Surrogate-model predictions

ML-estimated DFT-r2SCAN run on orthorhombic HfO2 (space group Pca21), migration of the B interstitial, polar orthorhombic, q = -3 finished: migration barrier = 1.48 eV